These calculated values have been blurred a little, so none is exact

We ran approximate HSE06 on Y_Ge–N_O in α-quartz germanium oxide [P3121] (remark: N_O–Y_Ge can rearrange into a lower defect; Y_Ge can rearrange into a lower defect) and found that its pair binding energy (positive if bound) for neutral pair from neutral constituents is 1.37 eV. We ran approximate HSE06 on Si_Hf–Ca_Hf in baddeleyite-type hafnium dioxide and found that its pair binding energy (positive if bound) for Ca_Hf²⁻ + Si_Hf⁰ ⇌ (Ca_Hf-Si_Hf)²⁻ is 0.54 eV. When nitrogen interstitial migration in bulk 2H-tungsten disulphide [P63/mmc] (neutral, unpaired electrons: 1) is calculated with approximate r²SCAN, the energy barrier for migration within the (0 0 1) plane is 3.14 eV. We ran approximate r²SCAN on germanium interstitial migration in zincblende gallium(III) phosphide [F-43m] (+2 charge state) and found that its 3D migration barrier is 1.24 eV. When nickel interstitial migration in orthorhombic yttrium trifluoride [Pnma] (+2 charge state, unpaired electrons: 2) is calculated with approximate r²SCAN, the migration energy along [0 1 0] is 1.51 eV. We ran approximate HSE06 on O on N's site next to a vacancy of Al in wurtzite AlN [P63mc] and found that its (1+/0) level relative to the valence band maximum is 0.67 eV. When Si_As–C_As in zincblende gallium(III) arsenide is calculated with approximate HSE06, the pair binding energy (positive if bound) for neutral pair from neutral constituents is 0.13 eV. When O_i–O_i in alpha-aluminium oxide [R-3c] is calculated with approximate HSE06, the pair binding energy (positive if bound) for O_i⁰ + O_i¹⁺ ⇌ (O_i-O_i)¹⁺ is 0.8 eV. We ran approximate HSE06 on C on N's site next to Ge on Ga's site in wurtzite GaN [P63mc] and found that its pair binding energy (positive if bound) for C_N¹⁻ + Ge_Ga¹⁺ ⇌ (C_N-Ge_Ga)⁰ is 0.82 eV. We ran approximate r²SCAN on tantalum interstitial migration in ordered ferroelectric hafnium zirconate [Pc] (+5 charge state) (remark: The r2SCAN search in the smaller supercell gave a path whose top lies 0.3 eV above this path's highest saddle in that same cell; r2SCAN's barrier changed by -0.65 eV from the smaller supercell to the larger, so it may not be converged in the cell's size) and found that its migration energy along [1 0 -1] is 2.07 eV. When Cu_i–C_O in alpha-quartz silicon dioxide is calculated with approximate HSE06, the pair binding energy (positive if bound) for C_O¹⁺ + Cu_i¹⁺ ⇌ (C_O-Cu_i)²⁺ is -0.01 eV. When diffusion of the W_Ru-V_Ru complex in hcp ruthenium metal [P63/mmc] is calculated with approximate r²SCAN, the 3D migration barrier is 2.64 eV. We ran approximate HSE06 on V_O–C_O in beta-gallia [C2/m] and found that its pair binding energy (positive if bound) for C_O⁰ + V_O⁰ ⇌ (C_O-V_O)⁰ is 0.45 eV. When La migration by the interstitial mechanism in BN [F-43m] (zinc-blende, charge +3) is calculated with approximate HSE06 (remark: In r2SCAN a form with the displaced host atom further from the guest, or the host further rearranged, lies up to 1.0 eV below the lowest compact form), the 3D migration barrier is 4.3 eV. We ran approximate HSE06 on Be on Ga's site next to Te on As's site in CuAu-I ordered InGaAs2 [P-4m2] (an ordered alloy) and found that its pair binding energy (positive if bound) for Be_Ga¹⁻ + Te_As¹⁺ ⇌ (Be_Ga-Te_As)⁰ is 0.26 eV. When Co_i–Ge_Si in diamond cubic elemental silicon [Fd-3m] is calculated with approximate HSE06, the pair binding energy (positive if bound) for n-type limit, EF = Ec is 0.19 eV. We ran approximate HSE06 on O_i–O_N in beta-trisilicon tetranitride (remark: the host may rearrange around O_i(-2)) and found that its pair binding energy (positive if bound) for O_N¹⁺ + O_i²⁻ ⇌ (O_N-O_i)¹⁻ is 3.02 eV. When Cl on S's site next to O on S's site in 2H-MoS2 [P63/mmc] is calculated with approximate HSE06, the (1+/0) level relative to the valence band maximum is 0.6 eV. We ran approximate HSE06 on S_O–Na_Zn in wurtzite zinc(II) oxide (remark: a level of Na_Zn may be missing) and found that its pair binding energy (positive if bound) for neutral pair from neutral constituents is 0.28 eV. We ran approximate HSE06 on Sb on Ge's site next to Si on Ge's site in diamond-cubic Ge [Fd-3m] and found that its pair binding energy (positive if bound) for EF = Ev + Eg/2 is 0.11 eV. We ran approximate HSE06 on Ni migration by the interstitial mechanism in ZrO2 [P21/c] (monoclinic, charge +2) (remark: At the highest saddle the closed shell isn't the lowest electronic state; If the spin changes on the way, to 2 unpaired electrons, the barrier in r2SCAN could be as low as 3.06 eV; If the spin changes on the way, to 2 unpaired electrons, the barrier in HSE06 could be as low as 2.79 eV) and found that its energy barrier for migration within the (1 0 0) plane is 4.14 eV. We ran approximate r²SCAN on titanium interstitial migration in bulk 2H-tungsten(IV) selenide [P63/mmc] (+2 charge state, unpaired electrons: 2) (remark: r2SCAN's barrier changed by -0.13 eV from the smaller supercell to the larger, so it may not be converged in the cell's size) and found that its energy barrier for migration within the (0 0 1) plane is 1.71 eV. When platinum interstitial migration in bixbyite indium sesquioxide [Ia-3] (+2 charge state) is calculated with approximate HSE06 (remark: r2SCAN's barrier changed by +0.32 eV from the smaller supercell to the larger, so it may not be converged in the cell's size), the 3D migration barrier is 1.52 eV. We ran approximate HSE06 on a V_Sc center in cubic scandium(III) oxide [Ia-3] and found that its (0/3-) level's depth below the conduction band minimum is 4.39 eV. We ran approximate r²SCAN on molybdenum interstitial migration in rhombohedral lanthanum aluminum oxide [R-3c] (+2 charge state, unpaired electrons: 4) (remark: If the spin changes on the way, to 2 unpaired electrons, the barrier in r2SCAN could be as low as 0.89 eV; If the spin changes on the way, to 2 unpaired electrons, the barrier in HSE06 could be as low as 0.89 eV; If the spin changes on the way, to 0 unpaired electrons, the barrier in r2SCAN in the smaller cell could be as low as 1.03 eV; In r2SCAN, in the smaller cell, this record's own spin lies at only 1.24 eV at the highest saddle of the path with 0 unpaired electrons) and found that its 3D migration barrier is 2.24 eV. We ran approximate r²SCAN on diffusion of the Mg_Ca-V_Ca complex in fluorite-type calcium difluoride [Fm-3m] (-2 charge state) and found that its 3D migration barrier is 2.29 eV. When F_O–Al_Ti in anatase titania is calculated with approximate HSE06, the pair binding energy (positive if bound) for Al_Ti⁰ + F_O¹⁺ ⇌ (Al_Ti-F_O)¹⁺ is 0.25 eV. We ran approximate r²SCAN on oxygen interstitial migration in fcc platinum [Fm-3m] and found that its 3D migration barrier is 1.21 eV. We ran approximate HSE06 on V_Te–V_Cd in cubic cadmium(II) telluride and found that its pair binding energy (positive if bound) for V_Cd⁰ + V_Te²⁺ ⇌ (V_Cd-V_Te)²⁺ is 0.57 eV. We ran approximate r²SCAN on carbon interstitial migration in zincblende zinc(II) selenide [F-43m] (neutral, unpaired electrons: 2) (remark: If the spin changes on the way, to 0 unpaired electrons, the barrier in r2SCAN could be as low as 0.99 eV; If the spin changes on the way, to 0 unpaired electrons, the barrier in HSE06 could be as low as 0.88 eV; In r2SCAN, in the smaller cell, this record's own spin lies at only 0.86 eV at the highest saddle of the path with 0 unpaired electrons) and found that its 3D migration barrier is 2.2 eV. We ran approximate r²SCAN on gallium interstitial migration in zircon-type hafnium orthosilicate [I41/amd] (+3 charge state) and found that its migration energy along [0 0 1] is 0.44 eV. When fluorine interstitial migration in rocksalt titanium mononitride [Fm-3m] is calculated with approximate r²SCAN, the 3D migration barrier is 0.6 eV.